Rough figures, taken from calculations and perturbed at random

[approximate HSE06 hybrid DFT] monoclinic hafnium(IV) oxide, nearest-neighbor Ba_Hf–Ti_Hf pair: transition level ε(2-/3-) measured from the VBM = 4.46 eV
[approximate HSE06 hybrid DFT] α-quartz silicon(IV) oxide (P3_221, #154), nearest-neighbor Sn_Si–Li_i pair: transition level ε(+/0) measured from the VBM = 4.31 eV